Values estimated by a neural network for known or invented materials (not calculations):

According to ML-r2SCAN with HSE06's shift, amorphous Hf73In15Ti8Zr4 oxide (remark: a learned potential made the glass; this method failed a lab check) has a predicted Tauc gap of 4.42 eV.

At the ML-r2SCAN+rVV10 level, amorphous Si0.42Hf0.32In0.15P0.11O1.98 (remark: a learned potential made the glass) shows a volumetric mass density of 4.97 g/cc.

According to ML-r2SCAN+rVV10, Pr3GaN in Pm-3m, No. 221 has a bare plasma frequency ωpl of 3.28 eV.

According to ML-r2SCAN+rVV10 with HSE06 band edges, a silver (111) (Fm-3m) contact to aluminum antimonide (111)A (F-43m), fit 2 (remark: this method failed a lab check) has a Schottky barrier Φn of 0.96 eV.